According to ML-HSE, K3Na2TlCl6 (C2/m) has an estimated band gap of 4.83 eV.

At the ML-HSE level, TiCuBi (Pmma) shows an estimated band gap of 0.00 eV.

At the ML-HSE level, KBiPdO3 (C2/m) shows an estimated band gap of 2.01 eV.

At the ML-HSE level, CdCSO3F3 (R-3) shows an estimated band gap of 5.85 eV.

At the ML-HSEsol level, LuAg16Ga7Al8Se32 (I-4) shows an estimated band gap of 1.93 eV.

At the ML-HSE level, C10H8Ta2O2S (P-1) shows an estimated band gap of 3.04 eV.

According to ML-HSE, Cr3SiS6 (P63/mcm) has an estimated band gap of 0.55 eV.

According to ML-HSE, Ca3H18PtRh2 (Imma) has an estimated band gap of 1.24 eV.

At the ML-GW (G0W0 from r2SCAN) level, Bi3CuSe6 (P2/m) shows an estimated band gap of 0.36 eV.

According to ML-DD-RSH-CAM with spin-orbit coupling, BiCrBPTe6 (P-1) has an estimated band gap of 0.71 eV.

At the ML-HSE level, C24H24ZnN6O14S2 (P-1) shows an estimated band gap of 3.25 eV.

At the ML-HSE level, AlU2S4 (Fdd2) shows an estimated band gap of 0.07 eV.